crystal & symmetry & system & functional & κ$_{lat}$ without phonon-isotope scattering [W m⁻¹ K⁻¹] \\
\hline
europium thioaluminate (EuAl$_{2}$S$_{4}$) & #66 & 300 K & ML-r²SCAN & 3.8 \\